# Properties predicted by machine learning for real and hypothetical materials

compound	symmetry	system	theory	remark	result
In	I4/mmm	dilute Fe solute	ML-r²SCAN	-	heat of solution ΔH<sub>sol</sub> from the pure element 1.42 eV
SrNi intermetallic	Pm-3m, cubic	-	ML-r2SCAN+rVV10	-	ΔE<sub>f</sub> 0.21 eV per atom
Sc<sub>2</sub>O<sub>3</sub> (scandium oxide)	Ia-3, cubic	F atom occupying an O lattice site	ML-DD-RSH-CAM	further charges may be stable	(+/0) CTL above the VBM 6.32 eV
Ti<sub>2</sub>Ga<sub>6</sub>CoAg<sub>2</sub>Te<sub>9</sub>S<sub>6</sub>	P-1, triclinic	-	ML-r2SCAN+rVV10	without LO-TO splitting	top zone-centre optical mode 373 cm-1
Ta<sub>5</sub>La<sub>2</sub>Sn intermetallic	Fmmm, orthorhombic	(131) surface	ML-r²SCAN	-	H adsorption energy (r2SCAN) -1.14 eV
Cu(111) (Fm-3m)/AlGaN<sub>2</sub>(010) (Pmc2<sub>1</sub>) [wurtzite (10-10)] stack	-	-	ML-r2SCAN+rVV10	this method failed a lab check	work of separation (WoS) 2.13 J m⁻²
CuBS<sub>2</sub>(101) (I-42d) with an Al<sub>4</sub>C<sub>3</sub>(0001) (R-3m) overlayer	-	-	ML-r2SCAN+rVV10 with HSE06 band edges	-	E<sub>v</sub>(Al<sub>4</sub>C<sub>3</sub>) - E<sub>v</sub>(CuBS<sub>2</sub>) 0.03 eV
Ag4Nb2Te7	Cc	-	ML-r²SCAN	-	total (electronic + ionic) dielectric constant 10.6
Y<sub>4</sub>ZrZn<sub>5</sub> intermetallic	P4/mmm, tetragonal	-	ML-LDA	-	predicted E<sub>g</sub> 0.00 eV
TaRuP (tantalum ruthenium phosphide)	Pnma, orthorhombic	(111) surface	ML-r²SCAN	-	surface energy per unit area 2.33 J m⁻²
Ta	Im-3m, cubic	Te at infinite dilution	ML-r²SCAN	-	heat of solution ΔH<sub>sol</sub> from the pure element 0.18 eV
Ba0.5Sr0.5Zr0.25Sn0.75O3/Ba0.5Sr0.5Zr0.25Ti0.75O3 on SrZr0.5Sn0.5O3(001)	-	-	an ML model of a dielectric-dependent hybrid + SOC	this method failed a lab check	E<sub>c</sub>(Ba<sub>0.5</sub>Sr<sub>0.5</sub>Zr<sub>0.25</sub>Ti<sub>0.75</sub>O<sub>3</sub>) - E<sub>c</sub>(Ba<sub>0.5</sub>Sr<sub>0.5</sub>Zr<sub>0.25</sub>Sn<sub>0.75</sub>O<sub>3</sub>) -0.95 eV
ScPS<sub>4</sub> homobilayer	-	-	ML-r2SCAN+rVV10	this method failed a lab check	reversible work of separation per unit interface area 0.229 J m⁻²
ordered HgTe<sub>0.75</sub>Se<sub>0.25</sub>	I-42m, tetragonal	-	ML-r2SCAN+rVV10	-	ΔE<sub>f</sub> -0.17 eV per atom
a-Si–Ta–Y–Ti–O–N (23.5 at.% Si, 6.5 at.% Ta, 4 at.% Y, 2.2 at.% Ti, 44 at.% O and 19.8 at.% N)	-	-	ML-r²SCAN	a learned potential made the glass	predicted band gap including tail states 2.43 eV
monoclinic Sr2ErNbO6	No. 14	erbium hopping between interstitial positions, ion charge: 1, path: the easiest	ML-r2SCAN on a learned potential's paths	-	migration energy ΔE<sub>m</sub> 1.32 eV
ZnO	P63mc	F on O's site	ML-r2SCAN with HSE06 band edges	further charges may be stable	(+/0) CTL above the VBM 2.48 eV
NaF·2H2O	P21/c	O on F's site, in the growth that favours it most	ML-r2SCAN+rVV10 with HSE06 band edges	further charges may be stable	ΔH<sub>f</sub> (E<sub>F</sub> = E<sub>VBM</sub> + E<sub>g</sub>/2) 1.20 eV
monolayer phosphorene on Os(0001)	-	-	ML-r2SCAN+rVV10	-	unrelaxed interfacial cleavage energy 3.72 J m⁻²
Mg<sub>4</sub>HfP<sub>4</sub> (magnesium hafnium phosphide)	Cmcm, orthorhombic	-	ML-r2SCAN, without spin-orbit coupling, over all directions	-	electron effective mass 0.52 m0
Pnma GdAlO3(100) on F-43m AlSb(110)	-	-	ML-r2SCAN+rVV10	this method failed a lab check	work of separation (WoS) 1.04 J m⁻²
Co<sub>3</sub>CuO<sub>4</sub> (cobalt copper oxide)	Im-3m, cubic	(321) surface	ML-r²SCAN	-	surface energy per unit area 1.15 J m⁻²
FeSi<sub>4</sub>As<sub>4</sub>	P1, triclinic	Al atom occupying an As lattice site	ML-r2SCAN with HSE06 band edges	further charges may be stable	(+/0) CTL above the VBM 0.55 eV
Ca<sub>2</sub>HfSnN<sub>4</sub> (calcium hafnium tin nitride)	P2/m, monoclinic	neutral vacancy on the N sublattice, N-rich	ML-GGA-PBEsol	-	defect formation energy 2.41 eV